Machine-learning estimates, not calculations

estimated HSE06 gives a complex of substitutional F on the O site and an extra N atom between lattice sites at nearest-neighbour separation in rutile GeO2 (remark: shallow levels aren't counted) a +3/+2 level relative to the VBM of 0.64 eV.
ML-estimated HSE06 gives the B vacancy and K occupying one B site side by side in cubic BN a charge-neutral pair binding energy of 3.98 eV.